Estimates for ideal, clean interfaces

| crystal | functional | remark | work per unit area to separate the interface into two free surfaces [J m-2] |
|---|---|---|---|
| P4/mmm SrNb₄O₆(001)/Fm3̄m PbTe(100) interface | ML-predicted r2SCAN+rVV10 | this method failed a lab check: work of separation | 0.77 |
| I41md NbP(101) on Cmcm BaPd(010) | ML-predicted r2SCAN+rVV10 | - | 2 |
| Ccce AuSn₄(110)/Immm V₃B₄(110) interface | ML-predicted r2SCAN+rVV10 | - | 2.4 |
| I4/mmm Pt₂Si(112)/Pm3̄m YZn(110) interface | ML-predicted r2SCAN+rVV10 | - | 3.32 |
| Pm-3m FeNi3(110) on P63/mmc BaNiO3(10-10) | ML-predicted r2SCAN+rVV10 | this method failed a lab check: work of separation | 1.27 |
| I4/mcm Ta2Ni(110) on R-3m MgCN2(01-12) | ML-predicted r2SCAN+rVV10 | this method failed a lab check: work of separation | 1.81 |
| P63/m Sr3GaN3(0001) on R-3m SrUO4(01-12) | ML-predicted r2SCAN+rVV10 | - | 1.32 |
| P42/mnm CoGa3(001) on Cmce Ba5Sb4(201) | ML-predicted r2SCAN+rVV10 | this method failed a lab check: work of separation | 1.7 |
| Fd3̄m TiW(111) [bcc (111)]/Fm3̄m CaF₂(111) interface | ML-predicted r2SCAN+rVV10 | this method failed a lab check: work of separation | 1.16 |
| Cmcm ScGe₂(010)/P6₃/mmc Tc(0001) interface | ML-predicted r2SCAN+rVV10 | - | 3.93 |
| P6₃/mmc Sr(0001)/P3̄m1 Zr₅Te₆(112̄0) interface | ML-predicted r2SCAN+rVV10 | - | 1.44 |
| Fd3̄m LaPt₂(111)/Pm3̄n V₃Ge(100) interface | ML-predicted r2SCAN+rVV10 | - | 3.37 |